- Ag2BaSiO4 [I222]: ML-r2SCAN meta-GGA electron band mass 0.4 m0
- La2Hf [P6_222], (22-43) facet: ML-r2SCAN meta-GGA work function Φ 3.0 eV
- Sn2GeO6 [P2_12_12]: ML-r2SCAN+rVV10 electron band mass 0.23 m0
- RbSb2 [C2/m]: ML-r2SCAN+rVV10 (remark: without LO-TO splitting) maximum zone-center phonon frequency (no LO-TO splitting) 174 cm-1